Compound; Symmetry; Method; G [GPa]
Hf10Mg2Ti5Zn18In; P3m1, #156; ML-r2SCAN; 61
BaGeOF4; Pbcm; ML-r2SCAN; 33.2